Predictions of a model fitted to DFT for possibly hypothetical materials (not calculations):

compound, functional, remark, electron barrier [eV]
Pm-3m YAg(110) on I41/a CaWO4(112), ML-r2SCAN+rVV10 with HSE06 band edges, this method failed a lab check, 0.61